{"compound": "sodium bisulphate", "space_group": "P2_1/c, monoclinic", "method": "ML-GW (G0W0@r²SCAN)", "predicted band gap with spin-orbit coupling [eV]": 9.04}
{"compound": "Y3CrNb3Fe5", "space_group": "P3m1", "method": "ML-DFT-r2SCAN", "predicted band gap with spin-orbit coupling [eV]": 0.00}
{"compound": "Pt2ZrAl", "space_group": "Cmcm, orthorhombic", "method": "ML-DFT-r2SCAN", "predicted band gap with spin-orbit coupling [eV]": 0.00}
{"compound": "FrPbAlCl6", "space_group": "P42/m", "method": "ML-DFT-HSE06", "predicted band gap with spin-orbit coupling [eV]": 4.34}
{"compound": "Ba12SiAs4Se7", "space_group": "Pnma, orthorhombic", "method": "ML-r²SCAN+rVV10", "predicted band gap with spin-orbit coupling [eV]": 1.27}
{"compound": "Mo6RuAl", "space_group": "P4/mmm, tetragonal", "method": "ML-DFT-r2SCAN", "predicted band gap with spin-orbit coupling [eV]": 0.00}
{"compound": "Sn9Te6Cl4O18F8", "space_group": "P1", "method": "ML-DFT-HSE06", "predicted band gap with spin-orbit coupling [eV]": 3.58}
{"compound": "LaBiCl6", "space_group": "P2_12_12, orthorhombic", "method": "ML-r²SCAN+rVV10", "predicted band gap with spin-orbit coupling [eV]": 3.06}
{"compound": "Ca6MgO7", "space_group": "R-3m, rhombohedral", "method": "ML-DFT-HSE06", "predicted band gap with spin-orbit coupling [eV]": 5.59}
{"compound": "ZrTaPd4", "space_group": "Cmmm, orthorhombic", "method": "ML-DFT-r2SCAN", "predicted band gap with spin-orbit coupling [eV]": 0.00}
{"compound": "Y12SbOs4Au", "space_group": "Pnma, orthorhombic", "method": "ML-DFT-r2SCAN", "predicted band gap with spin-orbit coupling [eV]": 0.00}
{"compound": "AgNdTe2", "space_group": "R-3m, rhombohedral", "method": "ML-DFT-HSE06", "remark": "4f levels left out", "predicted band gap with spin-orbit coupling [eV]": 1.07}